# Values estimated by a neural network for real and hypothetical materials (not first-principles results)

[ML-r²SCAN+U] MnTi(SO4)3 in No. 161, T = 300 K: isotopically pure lattice thermal conductivity = 1.25 W/m-K
[ML-r²SCAN+U] CrSb3(PaO4)6 in No. 146, T = 300 K: isotopically pure lattice thermal conductivity = 4.5 W/m-K
[ML-r²SCAN+rVV10] C12H14N4NiO6 in No. 2, T = 300 K: isotopically pure lattice thermal conductivity = 2.23 W/m-K
[ML-r2SCAN] LaGaOSe2 in No. 29, T = 300 K: isotopically pure lattice thermal conductivity = 4.0 W/m-K
[ML-r2SCAN] Sr5Nb4O15 (strontium niobium oxide) in No. 164: Tr(κL)/3 of the isotopically pure material at 300 K (BTE, r2SCAN functional) = 2.27 W/m-K
[ML-r²SCAN+U] CuAl2(AsO4)2(OH)2 in No. 2, T = 300 K: isotopically pure lattice thermal conductivity = 7.9 W/m-K
[ML-r2SCAN] YNbO3(TeO3) in No. 2: Tr(κL)/3 of the isotopically pure material at 300 K (BTE, r2SCAN functional) = 3.7 W/m-K
[ML-r2SCAN] CoSO4 in No. 31, temperature: 300: Tr(κL)/3 of the isotopically pure material at 300 K (BTE, r2SCAN functional) = 4.0 W/m-K
[ML-r²SCAN+rVV10] SbAs3Se6 in No. 2, temperature: 300: Tr(κL)/3 of the isotopically pure material at 300 K (BTE, r2SCAN functional) = 0.87 W/m-K
[ML-r²SCAN+rVV10] TlI2Br in No. 62, T = 300 K: isotopically pure lattice thermal conductivity = 0.292 W/m-K
[ML-r²SCAN+rVV10] Cs3Li2SiAs3 in No. 12: Tr(κL)/3 of the isotopically pure material at 300 K (BTE, r2SCAN functional) = 0.88 W/m-K
[ML-r2SCAN] RbIn(SeO3)2 in No. 62: Tr(κL)/3 of the isotopically pure material at 300 K (BTE, r2SCAN functional) = 1.21 W/m-K